Estimates, from a fitted model

Table. ML-estimated compressional wave velocity [m/s].
MoC: 8741
Nb0.97Zr0.03C0.969 (space group Fm-3m): 8492
Ga0.8Al0.2As0.35P0.65: 5855
Cs4GaSi3Se11: 2499
Ba0.92Ni4Sb5.3Sn6.7: 4265
ZrBe2O4: 8832
TeI6 (space group Pnma): 1892
LaAg0.99Cu0.01MnSb2: 3717
La2C2.7845O0.1466 (space group I-43d): 4945
Cu5Ge3: 4571
SiZr2Ga: 5943
Eu2ZnAs2 (space group P63/mmc): 3814
Sc3Ag3Hg4Te3Se7: 3043
NiOCo2Sb2: 4930
ErSb2O: 3549
PO: 3972
Cu2Ga0.14Si0.86Se3: 3922
Zr0.98Ce0.02N (space group Fm-3m): 7952
WS1.96Se0.04: 3909
Mg2Ir0.2Ge0.8O4: 7140
NaZn4H18SeClO16: 4460
Ba0.42Ni4As5.8Sn6.2: 4569
Cu0.15Bi2Se2.25S0.75: 2846
Al13Tl3Se21: 3272